Surrogate-model predictions

the PdTe(10-11) [P63/mmc]/Mo3B2(100) [P4/mbm] interface was studied in ML-predicted r2SCAN+rVV10, where its work of separation equals 2.9 J/m².
the Nb2GaC(0001) [P63/mmc]/RbBr(100) [Fm-3m] interface was studied in ML-predicted r2SCAN+rVV10 (remark: this method failed a lab check: work of separation), where its work of separation equals 0.5 J/m².
Within ML-predicted r2SCAN+rVV10, the ZrGe2(001) [Cmcm]/ZnAs(010) [Pbca] interface (remark: this method failed a lab check: work of separation) is found to have a work of separation of 1.3 J/m².
the Pt2B(10-10) [P63/mmc]/Ag(111) [Fm-3m] interface was studied in ML-predicted r2SCAN+rVV10, where its work of separation equals 2.4 J/m².
I4/mcm Hf2Si(001) on I-4 BAsO4(100) was studied in ML-predicted r2SCAN+rVV10 (remark: this method failed a lab check: work of separation), where its work of separation equals 3.9 J/m².
Within ML-predicted r2SCAN+rVV10, the TaRu(101) [P4/mmm]/CdTe(100) [F-43m] interface (remark: this method failed a lab check: work of separation) is found to have a work of separation of 1.8 J/m².
the BaMoO3(111) [Pm-3m]/YNi2(111) [Fd-3m] interface was studied in ML-predicted r2SCAN+rVV10, where its work of separation equals 2.6 J/m².
P42/mnm MoO2(101) on F-43m YNiSb(110) was studied in ML-predicted r2SCAN+rVV10 (remark: this method failed a lab check: work of separation), where its work of separation equals 2.2 J/m².
the TiRu(110) [Pm-3m]/Fe3C(010) [Pnma] interface was studied in ML-predicted r2SCAN+rVV10, where its work of separation equals 4.3 J/m².
the BiTi8O7(010) [Cmmm]/RuAl2(111) [Fddd] interface was studied in ML-predicted r2SCAN+rVV10 (remark: this method failed a lab check: work of separation), where its work of separation equals 1.6 J/m².
the CoSi2(110) [Fm-3m]/Sb(0001) [R-3m] interface was studied in ML-predicted r2SCAN+rVV10, where its work of separation equals 1.2 J/m².
the BaAg5(11-21) [P6/mmm]/Si2N2O(110) [Cmc21] interface was studied in ML-predicted r2SCAN+rVV10 (remark: this method failed a lab check: work of separation), where its work of separation equals 1.8 J/m².
the NiS(11-20) [R3m]/Ca4P2O(001) [I4/mmm] interface was studied in ML-predicted r2SCAN+rVV10 (remark: this method failed a lab check: work of separation), where its work of separation equals 1.2 J/m².
Within ML-predicted r2SCAN+rVV10, the Ga(001) [Cmce]/Pd13Te3(111) [Fd-3m] interface is found to have a work of separation of 3.2 J/m².
the TaGe2(10-10) [P6222]/Hf5Al3N(10-10) [P63/mcm] interface was studied in ML-predicted r2SCAN+rVV10, where its work of separation equals 3 J/m².
I4/mmm WSi2(110) on F-43m ZnS(111)A was studied in ML-predicted r2SCAN+rVV10 (remark: this method failed a lab check: work of separation), where its work of separation equals 1.2 J/m².
the Ge2Sb2Te5(0001) [P-3m1]/CaAgP(10-10) [P-62m] interface was studied in ML-predicted r2SCAN+rVV10, where its work of separation equals 0.8 J/m².
the MoO2(100) [P42/mnm]/RbI(110) [Fm-3m] interface was studied in ML-predicted r2SCAN+rVV10 (remark: this method failed a lab check: work of separation), where its work of separation equals 0.3 J/m².
Fm-3m BaSe(100) on R-3 Y6WO12(11-20) was studied in ML-predicted r2SCAN+rVV10, where its work of separation equals 0.9 J/m².
Within ML-predicted r2SCAN+rVV10, Pbcn MgTe2O5(001) on Fdd2 Ag2O3(010) is found to have a work of separation of 1.8 J/m².
Within ML-predicted r2SCAN+rVV10, the NiMnSb(100) [F-43m]/GaAs(100) [F-43m] interface (remark: this method failed a lab check: work of separation) is found to have a work of separation of 2.6 J/m².
Within ML-predicted r2SCAN+rVV10, the PdTe2(0001) [P-3m1]/NiAl(110) [Pm-3m] interface is found to have a work of separation of 1.4 J/m².
Within ML-predicted r2SCAN+rVV10, the CuAl2(101) [I4/mcm]/Pd20Te7(01-12) [R-3] interface is found to have a work of separation of 2.9 J/m².
the NbGa3(101) [I4/mmm]/HfC(100) [Fm-3m] interface was studied in ML-predicted r2SCAN+rVV10, where its work of separation equals 2.2 J/m².
the Ag(001)–Mo-terminated Mo3Si(001) interface was studied in ML-predicted r2SCAN+rVV10 (remark: this method has passed no lab check, and failed one on pairs that react), where its work of separation equals 2.4 J/m².
Within ML-predicted r2SCAN+rVV10, the NiSb2(010) [Pnnm]/LiH(100) [Fm-3m] interface (remark: this method failed a lab check: work of separation) is found to have a work of separation of 0.4 J/m².
Within ML-predicted r2SCAN+rVV10, the BaAg5(0001) [P6/mmm]/LaPd3(100) [Pm-3m] interface is found to have a work of separation of 2.7 J/m².
Within ML-predicted r2SCAN+rVV10, the TaB2(10-11) [P6/mmm]/AgI(110) [F-43m] interface (remark: this method failed a lab check: work of separation) is found to have a work of separation of 0.8 J/m².
Within ML-predicted r2SCAN+rVV10, C2/c Ta6S(001) on P4/mmm CuAu(001) is found to have a work of separation of 4.5 J/m².
Within ML-predicted r2SCAN+rVV10, the W(110)–B-terminated VB2(0001) interface (remark: this method has passed no lab check, and failed one on pairs that react) is found to have a work of separation of 5.6 J/m².
Within ML-predicted r2SCAN+rVV10, the Co2FeAl(110) [Fm-3m]/Ti3InN(110) [Pm-3m] interface is found to have a work of separation of 4.5 J/m².
the LaOF(101) [P4/nmm]/Al2O3(11-23) [R-3c] interface was studied in ML-predicted r2SCAN+rVV10, where its work of separation equals 1.6 J/m².